1. monolayer WSi2N4 on TaSe2: ML-r2SCAN+rVV10 with HSE06 band edges (remark: this method failed a lab check) electron barrier 2.3 eV
2. SnNa2GeSb2 [Pnma]: ML-HSE06 predicted band gap 0.6 eV
3. Ta3Sr/HfSiO4 stack: ML-r2SCAN (remark: a learned potential made the glass; this method failed a lab check) effective work function 3.6 eV
4. Pt [Fm-3m], dilute Se solute: ML-r2SCAN heat of solution from its element 1.4 eV
5. TcP3(100) on an AlN(10-10) substrate: ML-r2SCAN+rVV10 with HSE06 band edges valence offset (film less substrate) 2.5 eV
6. Ca3Ta2O8 [R-3m], (0001) surface: ML-RPBE adsorption energy of H by RPBE 1.6 eV
7. ordered BaSe0.8S0.2 [Immm], substitutional Ca on the Ba site (Ca_{Ba}): ML-r2SCAN+rVV10 with HSE06 band edges (remark: further charges may be stable) transition level above valence band (0/-1) 3.2 eV
8. Co(0001) on WO3(−101) (monoclinic tungsten trioxide structure): ML-r2SCAN+rVV10 (remark: this method failed a lab check) work of separation 0.9 J/m²
9. Cr3Si/Ge(110) Schottky contact: ML-r2SCAN with HSE06 band edges (remark: this method failed a lab check) electron barrier 0.5 eV
10. PoO2 [P3121]: ML-HSE06 electronic permittivity 5.6
11. tetragonal GeO2(100) covered by Pt2Ge(10-10), coincidence cell 3: ML-r2SCAN+rVV10 with HSE06 band edges (remark: this method failed a lab check) electron barrier 0.1 eV
12. Ca3AsN(100) covered by NbAs(001): ML-r2SCAN+rVV10 with HSE06 band edges (remark: this method failed a lab check) electron barrier 0.8 eV
13. In2PaVO8 [Cmmm]: ML-r2SCAN mean electron mass 3 m_e
14. single-layer h-BN on a Pt(100) electrode: ML-r2SCAN+rVV10 unrelaxed work of separation 0.5 J/m²
15. Tl(0001) on HfC(001) (rock salt structure): ML-r2SCAN+rVV10 (remark: this method failed a lab check) work of separation 1.1 J/m²
16. (010)-oriented Cs3BS3 surface [P21/c]: ML-r2SCAN+rVV10 surface energy 0.3 J/m2
17. NbBTe [P-3m1]: ML-r2SCAN+rVV10 energy of formation -0.6 eV/atom
18. bilayer LiAlP2S6: ML-r2SCAN+rVV10 (remark: this method failed a lab check) work of separation 0.23 J/m²
19. bilayer WCu2S4: ML-r2SCAN+rVV10 (remark: this method failed a lab check) work of separation 0.28 J/m²
20. MgO(100) on a BeS(111)B substrate, coincidence cell 2: ML-r2SCAN+rVV10 with HSE06 band edges valence offset (film less substrate) -1.6 eV
21. SrCaCuO2I2 [I4mm]: ML-r2SCAN+U+rVV10 predicted band gap 1.0 eV
22. junction between Ga0.5625In0.4375As and AlP0.125As0.875 grown on GaAs(001): ML-HSE06 + SOC (remark: this method failed a lab check) hole barrier from the first layer into the second 0.8 eV
23. ordered GaSb0.125As0.875 [F-43m], Ba at an interstitial site (Ba_{i}): an ML model of the study of a defect (r2SCAN, against HSE06's band edges) (remark: further charges may be stable) defect's formation energy in mid-gap, under the growth that favours it 4.8 eV
24. GaZn2SrGe [Imm2]: ML-r2SCAN shear modulus 41 GPa